ML-HSE06 + SOC gives a Ga0.9375In0.0625As/InP0.3125As0.6875 heterostructure, strained to Al0.375Ga0.625As (110) (remark: this method failed a lab check) a CBO (second layer relative to the first layer) of -0.35 eV.
ML-r2SCAN with HSE06 band edges gives the point defect Zn_i in cubic ZnLa2O4 (Fd-3m) (under the most favorable growth conditions for the defect) (remark: further charges may be stable) a defect formation energy with E_F halfway between the VBM and CBM of -0.54 eV.
ML-hybrid DFT (HSE06) gives orthorhombic Pb3SnTe4 (Pmn21) an estimated bandgap of 1.15 eV.
ML-r2SCAN with HSE06's shift predicts that melt-quenched amorphous HfInGeSnOx (Hf:In:Ge:Sn = 31:29:21:19) (remark: a learned potential made the glass; this method failed a lab check) has an estimated Tauc gap energy E_T of 3.43 eV.
ML-r2SCAN+rVV10 gives ML GaSe in contact with Y(10-10) an unrelaxed separation energy per unit area of 5.49 J/m^2.
an ML model of a dielectric-dependent hybrid + SOC gives a SrSn0.25Hf0.75O3/Ba0.5Pb0.5Zr0.75Ge0.25O3 heterostructure, strained to K0.5Ag0.5NbO3 (001) (remark: this method failed a lab check) a VBO (first layer relative to the second layer) of -1.15 eV.
ML-r2SCAN+rVV10 gives melt-quenched amorphous silicon barium oxide (Ba/(Si+Ba) = 0.07) (remark: a learned potential made the glass) a Young modulus of 63 GPa.
ML-DFT (r2SCAN) predicts that trigonal Ti2Au2C (P-3m1) has an estimated bandgap of 0.00 eV.
ML-r2SCAN with HSE06's shift gives melt-quenched amorphous Ge–Te–S (3 at.% Ge, 65 at.% Te and 32 at.% S) (remark: a learned potential made the glass; this method failed a lab check) an estimated Tauc gap energy E_T of 0.61 eV.
ML-r2SCAN with hybrid band edges predicts that amorphous Zn0.7Ti0.3O1.11P0.12 on monolayer MoTe2 (remark: a learned potential made the glass; this method failed a lab check) has a CBO (insulator relative to the semiconductor) of 1.11 eV.
ML-r2SCAN with HSE06 band edges gives the point defect V_H in monoclinic CsH2I3O9 (C2) (remark: further charges may be stable) a (−1/0) defect level above the top of the valence band of 1.31 eV.
ML-vdW-DF3-opt2 predicts that the (001) face of tetragonal RbHfAsSe (P4/nmm) has a work function φ of 1.57 eV.
an ML model of a dielectric-dependent hybrid + SOC predicts that a LaY0.75Al0.25O3/PbHfO3 heterostructure, strained to PbHfO3 (001) (remark: this method failed a lab check) has a CBO (second layer relative to the first layer) of -2.42 eV.
ML-r2SCAN+U, with HSE06's ε∞ predicts that orthorhombic SrCa2CeZrO7 (Pbam) has an ε_s of 21.8.
ML-DFT (r2SCAN) gives Y5Ge3/AlP(110) an interface energy of -0.17 J/m^2.
ML-r2SCAN+rVV10 predicts that melt-quenched amorphous AlInPbOx (Al:In:Pb = 70:19:11) (remark: a learned potential made the glass) has a volumetric mass density of 4.63 g/cm3.
ML-DFT (r2SCAN) gives orthorhombic Ce6Se2SO18 (Cmc21) (temp. 300 K) an isotopically pure lattice thermal conductivity of 2.14 W m⁻¹ K⁻¹.
ML-r2SCAN+rVV10 predicts that the CuAu(101)/TiO2-terminated BaTiO3(001) (cubic perovskite structure) interface (remark: this method failed a lab check) has a reversible work per unit area to separate the interface into two free surfaces of 1.11 J/m^2.
ML-HSE06 + SOC gives Si/Si on Si(001) (remark: this method failed a lab check) a VBO (first layer relative to the second layer) of 0.00 eV.
ML-DFT (r2SCAN) gives the point defect V_Rh^0 in hexagonal Rh7Si3 (P63mc) (under rhodium-rich conditions) a formation enthalpy of 1.04 eV.
ML-r2SCAN+rVV10 with HSE06 band edges predicts that the Rh(001)/Si-terminated La2SiO5(010) (X1 oxyorthosilicate structure) interface has an electron injection barrier of 2.71 eV.
ML-r2SCAN+rVV10 predicts that monoclinic Ca2TlSbP (P21/m) has a rigidity modulus of 17.7 GPa.
ML-r2SCAN+rVV10 gives Tl2PdLu4Se6S2 (P-1) (temperature: 300) a lattice contribution to the thermal conductivity at 300 K (directional average, single isotope per element, r2SCAN + BTE) of 0.73 W m⁻¹ K⁻¹.
ML-r2SCAN+rVV10 gives bilayer AuNi2Se3 (remark: this method failed a lab check) an energy per unit area required to separate the layers of 0.468 J/m^2.